Estimated by a model fitted to DFT

Calculations on Pt(110) on a Ba3SnO(111) substrate with ML-estimated r2SCAN+rVV10 yield a work of separation of 3.39 J/m². With ML-estimated r2SCAN+rVV10, we obtain for Fm-3m DyH2(110) on Pm-3m BaNbO3(100) a work of separation of 1.92 J/m². Calculations on Sr(001) on top of Ca-terminated CaZrO3(010) (orthorhombic perovskite structure) with ML-estimated r2SCAN+rVV10 (remark: this method failed a lab check: a work of adhesion's change between two substrates) yield a work of separation of 0.87 J/m². Calculations on Cmcm YGe3(010) on R-3m Bi4Te3(10-11) with ML-estimated r2SCAN+rVV10 (remark: this method failed a lab check: work of separation) yield a work of separation of 1.64 J/m². With ML-estimated r2SCAN+rVV10, we obtain for Ag(110) on a ScAlO3(001) substrate (remark: this method failed a lab check: work of separation) a work of separation of 0.99 J/m². Calculations on Li(111) on a ScAlN2(100) [wurtzite (11-20)] substrate with ML-estimated r2SCAN+rVV10 (remark: this method failed a lab check: work of separation) yield a work of separation of 1.61 J/m². With ML-estimated r2SCAN+rVV10, we obtain for Bi2O2Te(101) on an AlN(10-10) substrate a work of separation of 1.2 J/m². Calculations on CoPt(001) on an YSe(100) substrate with ML-estimated r2SCAN+rVV10 yield a work of separation of 2.34 J/m². Calculations on Ti5Se4(110) on a rhombohedral Al2O3(01-12) substrate with ML-estimated r2SCAN+rVV10 (remark: this method failed a lab check: work of separation) yield a work of separation of 0.88 J/m². With ML-estimated r2SCAN+rVV10, we obtain for Ta4N5(001) on a Nb3Si2(100) substrate a work of separation of 3.62 J/m². With ML-estimated r2SCAN+rVV10, we obtain for TaSi2(10-10) on a PbTe(110) substrate (remark: this method failed a lab check: work of separation) a work of separation of 1.59 J/m². Calculations on Ti2O(01-11) on a Cd(10-10) substrate with ML-estimated r2SCAN+rVV10 yield a work of separation of 2.19 J/m². With ML-estimated r2SCAN+rVV10, we obtain for Hf(0001) on top of SiO2(0001) (quartz structure) (remark: this method failed a lab check: a work of adhesion's change between two substrates) a work of separation of 0.36 J/m². Calculations on LiPb(10-11) on a PaIr3(100) substrate with ML-estimated r2SCAN+rVV10 yield a work of separation of 2.95 J/m². Calculations on PtSb(10-11) on a RuO2(100) substrate with ML-estimated r2SCAN+rVV10 yield a work of separation of 1.35 J/m². With ML-estimated r2SCAN+rVV10, we obtain for ZnGa2Se4(100) on a TmOI(001) substrate a work of separation of 0.15 J/m².